Crystal	Theory	Remark	Result
amorphous germanium-antimony-selenium (17 at.% Ge, 41 at.% Sb and 42 at.% Se)	ML-HSE06	a learned potential made the glass	estimated gap without tail states 1.48 eV
amorphous Nb-doped SiO2 (6 cation % Nb)	ML-r²SCAN	a learned potential made the glass	estimated gap with tail states 4.40 eV
amorphous germanium-antimony-tellurium (46 at.% Ge, 4 at.% Sb and 50 at.% Te)	ML-r²SCAN+D3	a learned potential made the glass	estimated gap without tail states 0.96 eV
amorphous Al-Si-Y-O (cation ratio Al:Si:Y = 45:41:14)	ML-r²SCAN	a learned potential made the glass	estimated gap with tail states 4.52 eV
amorphous La23.6Si12.4Ti4.1Sc1.2O35.2N23.4	ML-r²SCAN	a learned potential made the glass	estimated gap with tail states 2.68 eV
amorphous Ti-Sc-Ta-O (cation ratio Ti:Sc:Ta = 51:26:23)	ML-HSE06	a learned potential made the glass	estimated gap with tail states 4.17 eV
amorphous As39Sb3Se58	ML-r²SCAN+D3	a learned potential made the glass	estimated gap without tail states 1.66 eV
amorphous Sc-Si-Sr-O (cation ratio Sc:Si:Sr = 52:36:12)	ML-HSE06	a learned potential made the glass	estimated gap with tail states 5.48 eV
amorphous Mg28.2Si15.9O48.1N7.8	ML-HSE06	a learned potential made the glass	estimated gap with tail states 4.24 eV
amorphous Al50Si40Ti6Sc4 oxynitride with 30% N	ML-r²SCAN	a learned potential made the glass	estimated gap with tail states 2.44 eV
amorphous Si-Al-La-O (cation ratio Si:Al:La = 47:40:13)	ML-r²SCAN	a learned potential made the glass	estimated gap with tail states 4.29 eV
amorphous Y-doped SiO2 (21 cation % Y)	ML-HSE06	a learned potential made the glass	estimated gap with tail states 5.94 eV
amorphous As38Ge8Se49S5	ML-HSE06	a learned potential made the glass	estimated gap without tail states 2.22 eV
amorphous gallium-silicon-selenium-sulfur (9 at.% Ga, 3 at.% Si, 23 at.% Se and 65 at.% S)	ML-HSE06	a learned potential made the glass	estimated gap without tail states 2.40 eV
amorphous Sr-doped Ga2O3 (14 cation % Sr)	ML-HSE06	a learned potential made the glass	estimated gap with tail states 4.18 eV
amorphous Y21.1Si14.2Al3.1O55.4N6.2	ML-r²SCAN	a learned potential made the glass	estimated gap with tail states 3.91 eV
amorphous silicon-arsenic-antimony-tellurium-selenium (14 at.% Si, 35 at.% As, 9 at.% Sb, 23 at.% Te and 19 at.% Se)	ML-r²SCAN+D3	a learned potential made the glass	estimated gap without tail states 1.37 eV
amorphous Al73Si17Y10 oxide	ML-HSE06	a learned potential made the glass	estimated gap with tail states 5.42 eV
amorphous Si27Sr8.2Ti3.9O42.6N18.3	ML-r²SCAN	a learned potential made the glass	estimated gap with tail states 2.33 eV
amorphous Al54Ta26La16As4 oxide	ML-r²SCAN	a learned potential made the glass	estimated gap with tail states 3.99 eV
amorphous Sb87Ta13 oxynitride with 15% N	ML-HSE06	a learned potential made the glass	estimated gap with tail states 3.03 eV
amorphous Y-Si-Mg-O (cation ratio Y:Si:Mg = 64:31:5)	ML-HSE06	a learned potential made the glass	estimated gap with tail states 5.40 eV
amorphous Si71Y24La5 oxynitride with 26% N	ML-r²SCAN	a learned potential made the glass	estimated gap with tail states 3.63 eV
amorphous Si66La34 oxynitride with 18% N	ML-r²SCAN	a learned potential made the glass	estimated gap with tail states 3.59 eV
amorphous Si15.2Ti13.3La10.5O37.2N23.8	ML-r²SCAN	a learned potential made the glass	estimated gap with tail states 2.30 eV
amorphous (Ti0.52Si0.48)O2	ML-r²SCAN	a learned potential made the glass	estimated gap with tail states 3.13 eV
amorphous gallium-germanium-tellurium (8 at.% Ga, 35 at.% Ge and 57 at.% Te)	ML-r²SCAN+D3	a learned potential made the glass	estimated gap without tail states 0.97 eV
amorphous germanium-selenium-sulfur (17 at.% Ge, 26 at.% Se and 57 at.% S)	ML-HSE06	a learned potential made the glass	estimated gap without tail states 2.86 eV
amorphous Si29.8La6Mg1.5O48.3N14.4	ML-HSE06	a learned potential made the glass	estimated gap with tail states 4.63 eV
amorphous Mg24.2Si18.3O51.2N6.3	ML-HSE06	a learned potential made the glass	estimated gap with tail states 4.48 eV
amorphous germanium-arsenic-tellurium-selenium (37 at.% Ge, 27 at.% As, 9 at.% Te and 27 at.% Se)	ML-HSE06	a learned potential made the glass	estimated gap without tail states 1.58 eV
amorphous As29Ge21Ga20Te21Se9	ML-r²SCAN+D3	a learned potential made the glass	estimated gap without tail states 1.31 eV